Machine-learning estimates for real and hypothetical materials.

Formula	Symmetry	Case	Theory	VBM depth below vacuum [eV]
Ag2AuGaF6(100) surface	C2/m	from the bulk band edges	ML-HSE06	7.2